| Crystal | Space group | Case | Functional | Remark | Result |
|---|---|---|---|---|---|
| CoW/ZrO₂ gate stack | - | - | ML-r2SCAN | a learned potential made the glass | work of separation W_sep without relaxation 2.94 J/m2 |
| P₉H₁₁ClFAsZr | P1̄ | - | ML-r2SCAN+rVV10 | - | predicted band gap 1.62 eV |
| Sc3CdO | R-3m | (10-11) surface | ML-PBEsol | - | electron work function 3.70 eV |
| V₃Zr/HfO₂ gate stack | - | - | ML-r2SCAN | a learned potential made the glass | work of separation W_sep without relaxation 3.67 J/m2 |